Machine-learning estimates, not calculations

Crystal  System  Theory  Result
monoclinic Ga2O3  Fe(Ga)-Nb(Ga)  ML-predicted DFT-HSE06  pairing energy for (Fe(Ga)–Nb(Ga)) (q = +2) formed from Fe(Ga) (q = 0) + Nb(Ga) (q = +2) (energy cost of separating the pair) 0.1 eV
rock-salt TaC  diffusion of carbon-site platinum via carbon vacancies  ML-DFT-r2SCAN  migration barrier 4.18 eV